Surrogate-model predictions

| Crystal | Theory | Remark | Ideal work of separation [J/m2] |
|---|---|---|---|
| CoPt (001) grown on hexagonal La (0001) | ML-r²SCAN+rVV10 | - | 4.04 |
| TiAlN<sub>2</sub> (001) [rock salt (100)] grown on NdZn (100) | ML-r²SCAN+rVV10 | - | 2.04 |
| VRh<sub>3</sub> (100) grown on CoAl (100) | ML-r²SCAN+rVV10 | - | 5.52 |
| MgI<sub>2</sub> (0001) grown on CrGeTe<sub>3</sub> (0001) | ML-r²SCAN+rVV10 | - | 0.23 |
| ZrGeTe<sub>4</sub> (010) grown on SnO (001) | ML-r²SCAN+rVV10 | - | 0.25 |
| TiN (100) grown on Ba<sub>2</sub>CaWO<sub>6</sub> (110) | ML-r²SCAN+rVV10 | this method failed a lab check: work of separation | 2.23 |
| TiO (20-1) grown on Ag (100) | ML-r²SCAN+rVV10 | - | 2.04 |
| Fm-3m Ca(110) on Fm-3m YP(100) | ML-r²SCAN+rVV10 | - | 0.97 |
| Pt<sub>2</sub>Si (101) grown on FePt (101) | ML-r²SCAN+rVV10 | - | 2.69 |
| AlInAs<sub>2</sub> (001) [zincblende (100)] grown on GaAs (110) | ML-r²SCAN+rVV10 | - | 0.8 |
| NiO (100) grown on KF (100) | ML-r²SCAN+rVV10 | - | 0.44 |
| Nb<sub>3</sub>Te<sub>4</sub> (10-10) grown on LaPb<sub>3</sub> (100) | ML-r²SCAN+rVV10 | - | 1.15 |
| TaSi<sub>2</sub> (10-11) grown on ThNi<sub>2</sub> (10-11) | ML-r²SCAN+rVV10 | - | 3.45 |
| I-42m Cu2CdSiTe4(001) on F-43m CuI(110) | ML-r²SCAN+rVV10 | - | 0.22 |
| FeAs<sub>2</sub> (010) grown on BiO<sub>2</sub> (100) | ML-r²SCAN+rVV10 | - | 1.5 |
| Pbcn Mo2C(101) on Pm-3m NbO(110) | ML-r²SCAN+rVV10 | - | 3.74 |
| BaZnF<sub>4</sub> (010) grown on Ba<sub>2</sub>PbO<sub>4</sub> (001) | ML-r²SCAN+rVV10 | - | 0.78 |
| Ag<sub>2</sub>ZnSiS<sub>4</sub> (010) grown on In<sub>4</sub>Se<sub>3</sub> (010) | ML-r²SCAN+rVV10 | - | 0.28 |
| Ba<sub>3</sub>As<sub>2</sub>O<sub>8</sub> (01-12) grown on LiBr (100) | ML-r²SCAN+rVV10 | - | 0.71 |
| ScAl<sub>3</sub> (100) grown on LaPd<sub>3</sub> (100) | ML-r²SCAN+rVV10 | - | 4.94 |
| Im-3m Fe(100) on F-43m InAs(100) | ML-r²SCAN+rVV10 | this method failed a lab check: work of separation | 2.41 |
| V<sub>2</sub>AlC (0001) grown on IrGe (001) | ML-r²SCAN+rVV10 | - | 4.31 |
| Ti<sub>2</sub>O (0001) grown on Pd<sub>3</sub>Sn (111) | ML-r²SCAN+rVV10 | - | 4.69 |
| Ir<sub>2</sub>P (111) grown on Pt (100) | ML-r²SCAN+rVV10 | - | 4.06 |
| Fd-3m LaNi2(110) on F-43m VFeSb(110) | ML-r²SCAN+rVV10 | this method failed a lab check: work of separation | 3.05 |
| CdZnTe<sub>2</sub> (100) [zincblende (110)] grown on Cu<sub>2</sub>GeSe<sub>3</sub> (010) | ML-r²SCAN+rVV10 | - | 0.33 |
| Fm-3m Pd(110) on Fd-3m ZrW2(110) | ML-r²SCAN+rVV10 | - | 5.99 |
| TiO<sub>2</sub> (101) (I4<sub>1</sub>/amd) grown on CaCl<sub>2</sub> (010) | ML-r²SCAN+rVV10 | - | 0.4 |
| YGe (010) grown on TiGe<sub>2</sub> (010) | ML-r²SCAN+rVV10 | - | 2.14 |
| P63/mmc Ta3AlC2(0001) on P2/c InTaO4(110) | ML-r²SCAN+rVV10 | this method failed a lab check: work of separation | 2.67 |
| BaAg<sub>5</sub> (0001) grown on Co<sub>2</sub>FeAl (110) | ML-r²SCAN+rVV10 | - | 2.46 |
| Pd<sub>3</sub>Sn (110) grown on NiSi (001) | ML-r²SCAN+rVV10 | - | 3.63 |